Machine-learning estimates, not calculations

* Im-3m Fe(110) on Pnma P2O5(100): estimated r2SCAN+rVV10 (remark: this method failed a lab check: work of separation) work of separation (WoS) 0.52 J/m2
* tetragonal Ta2B(101)/trigonal CaI2(0001): estimated r2SCAN+rVV10 (remark: this method failed a lab check: work of separation) work of separation (WoS) 0.44 J/m2
* cubic Co2MnGe(111)/monoclinic PrNbO4(22-1): estimated r2SCAN+rVV10 (remark: this method failed a lab check: work of separation) work of separation (WoS) 1.9 J/m2
* NiAl(110) coating on RuO2(100) (rutile structure): estimated r2SCAN+rVV10 (remark: this method has passed no lab check, and failed one on pairs that react) interfacial cleavage energy 2.86 J/m2
* hexagonal SrAs(10-10)/rhombohedral RbDyO2(0001): estimated r2SCAN+rVV10 work of separation (WoS) 0.31 J/m2
* hexagonal CaP(10-10)/orthorhombic MoO3(100): estimated r2SCAN+rVV10 work of separation (WoS) 1.58 J/m2
* orthorhombic CaZrO3(010)/tetragonal ThOS(001): estimated r2SCAN+rVV10 work of separation (WoS) 1 J/m2
* cubic NbIr3(100)/cubic GaAs(110): estimated r2SCAN+rVV10 (remark: this method failed a lab check: work of separation) work of separation (WoS) 3.09 J/m2